CoV in Pm-3m, cubic, interchange of one Co atom and one V atom, charge: 0 | ML-r²SCAN | energy to exchange two nearby atoms: 1.2 eV
In6K11S3 in I4/mcm, tetragonal, (001) surface | ML-RPBE | adsorption energy of H by RPBE: -0.1 eV
W5AuBi in P4mm | ML-r²SCAN | phonon-limited resistivity at 300 K: 29 μΩ cm
junction between MgSe0.875S0.125 and Al0.3125In0.6875P, (110) orientation, at the in-plane lattice constant of InP | ML-HSE06+SOC (remark: this method failed a lab check) | electron barrier from the first layer into the second: -0.4 eV
AlTlBr4 in Pnna, orthorhombic, (10-1) surface | ML-r²SCAN | surface energy: 0.1 J/m2
TiZnBi2H21C18O7 in R3, rhombohedral, Cl replacing O | ML-r2SCAN with HSE06 band edges (remark: further charges may be stable) | transition level above valence band (0/-1): 2.8 eV
In2Ge2O7 in C2/m, monoclinic, neutral O-site vacancy, oxygen chemical potential at its upper limit | ML-r²SCAN | formation energy: 3.3 eV
Cu2Rb2NS in Amm2, orthorhombic | ML-r2SCAN+rVV10 | predicted band gap: 0.0 eV
ZrTi12N7 in R-3, rhombohedral, interchange of one Ti atom and one Zr atom, charge: 0 | ML-r²SCAN | energy to exchange two nearby atoms: 0.0 eV
amorphous B-doped TiO2 (15 cation % B) | ML-r2SCAN+rVV10 (remark: a learned potential made the glass) | density: 3.7 g/cm³
LiNd2HO3 in Immm | ML-HSE (remark: 4f levels left out) | predicted band gap: 3.0 eV
SrHBr in P4/nmm, tetragonal, calculated at 300 K | ML-r2SCAN+rVV10 | isotopically pure lattice thermal conductivity: 4 W/(m K)
Ca21Bi8Br18 in Fm-3m, (100) surface | ML-r²SCAN | ionization energy: 4.2 eV
Zn4Ga2Sb3I5 in Pmm2, carriers: both | ML-HSE06 with spin-orbit coupling where it matters | mean electron effective mass: 0.17 m_e
YCuS2(100) on ZnGa2O4(100) | ML-r2SCAN+rVV10 (remark: this method failed a lab check) | work of separation: 1.8 J/m²
InGaO3(0001) on Rb2S3(100) | ML-r2SCAN+rVV10 (remark: this method failed a lab check) | work of separation: 0.7 J/m²
Nb2SrS4 in Pbcm, orthorhombic, S vacancy diffusion, ion charge: -2, path: the easiest | ML-r2SCAN+rVV10 on a learned potential's paths | migration barrier: 1.2 eV
Sc3Ti4MnN8 in P42/nmc | ML-r²SCAN | bulk modulus: 247 GPa
monolayer MoTe2 on Fe(100) | ML-r2SCAN+rVV10 with HSE06 band edges (remark: this method failed a lab check) | electron barrier: 0.5 eV
Co3Mg in Pm-3m, cubic, (111) surface | ML-GGA-PBEsol | surface energy: 1.8 J/m2
junction between Al0.8125In0.1875P and Ga0.75Al0.25As, (001) orientation, at the in-plane lattice constant of Al0.125Ga0.875P | ML-HSE06+SOC (remark: this method failed a lab check) | hole barrier from the first layer into the second: -0.9 eV
AlBe2O2N in P63mc, hexagonal, calculated at 300 K | ML-r²SCAN | isotopically pure lattice thermal conductivity: 96 W/(m K)
a-ZrO2 with a crystalline Ni3Al metal gate, interfacial oxygen 7 nm⁻² | ML-r²SCAN (remark: a learned potential made the glass; this method failed a lab check) | effective work function: 4.9 eV
MnZr6P2 in P-62m, hexagonal | ML-r²SCAN | plasma frequency: 2.2 eV